ML-r²SCAN with hybrid band edges predicts that the SiGe3–a-BaSiO3 interface (remark: a learned potential made the glass; this method failed a lab check) has an electron barrier of 2.7 eV.

an ML model of the study of a defect (r²SCAN, against HSE06's band edges) gives Pd on As's site in KNaZn2As2 (C2/m) (remark: further charges may be stable) a defect's formation energy in mid-gap, under the growth that favours it of 1.4 eV.

an ML model of the study of adsorption in HSE06 (starting from r²SCAN's structures) predicts that CaYHf8C3O7(0001) (R3m) has an adsorption energy of H2O by HSE06 of -1.0 eV.

an ML model of a calculation of effective masses (r²SCAN on HSE06's structure, without spin-orbit coupling) predicts that Ca2AgPO4 (Pmn21) has a mean hole mass of 1.3 mₑ.

ML-r²SCAN+rVV10 with HSE06 band edges predicts that CuAu(101) deposited on YAlO3(010) has an electron barrier of 4.3 eV.

ML-r²SCAN+U predicts that Na3Fe4O8 (I222) (remark: without LO-TO splitting) has a highest zone-center phonon of 673 cm-1.

ML-DFT-r2SCAN gives an isolated P solute atom in hafnium (P63/mmc) a heat of solution from its element of -0.8 eV.

ML-DFT-r2SCAN gives an isolated Rh solute atom in gold (Fm-3m) a heat of solution from its element of 0.5 eV.

ML-r²SCANh gives BeB2O4 (R-3) (remark: without LO-TO splitting) a highest zone-center phonon of 1172 cm-1.

ML-r²SCAN with HSE06 band edges gives the IrSn–In2AsP(001) interface (remark: this method failed a lab check) an electron barrier of 0.0 eV.

ML-DFT-r2SCAN gives Pb2AsS (R-3m) a plasma frequency of 5.0 eV.

ML-DFT-r2SCAN predicts that KTa2Te4(131) (C2/m) has a surface energy of 0.2 J/m2.

ML-r²SCAN+rVV10 predicts that Ta2RhTe6 (C2/m) has a formation energy of -0.4 eV/atom.

ML-DFT-r2SCAN gives ErZnAsO (P4/nmm) (remark: without LO-TO splitting) a highest zone-center phonon of 512 cm-1.

ML-DFT-r2SCAN predicts that amorphous SiMgTiO$_x$ (Si:Mg:Ti = 83:10:7) (remark: a learned potential made the glass) has a formation energy of -2.9 eV/atom.

ML-DFT-r2SCAN gives SrCaHf2Ge3O12 (P212121) a bulk modulus of 102 GPa.

ML-DFT-r2SCAN gives Mg8Ag2In (Imm2) a plasma frequency of 5.6 eV.

ML-r²SCAN+rVV10 with HSE06 band edges gives Pd on Mg's site in MgHg2S3 (Imm2) (remark: further charges may be stable) a transition level above valence band (+1/0) of 0.6 eV.

ML-HSE06+D3 gives HfGeS3 (Pnma) (remark: without LO-TO splitting) a highest zone-center phonon of 369 cm-1.

ML-HSE06 + SOC predicts that the Ge/Si0.65625Ge0.25Sn0.09375 interface, pseudomorphic on GaAs(110) (remark: this method failed a lab check) has an electron barrier from the first layer into the second of -0.2 eV.

ML-DFT-r2SCAN gives Ti3VC4(110) (I4/mmm) a surface energy of 1.7 J/m2.

ML-r²SCAN with HSE06 band edges gives a N_O center in Na14Cd2O9 (P-3) (under the most favorable growth conditions for the defect) (remark: further charges may be stable) a formation energy with Fermi level in mid gap of 3.2 eV.

ML-DFT-r2SCAN predicts that Mg3PN (P21/m) (remark: without LO-TO splitting) has a highest zone-center phonon of 585 cm-1.

ML-DFT-PBEsol predicts that Co4Mn3B(101) (P4/mmm) has a surface energy of 3.1 J/m2.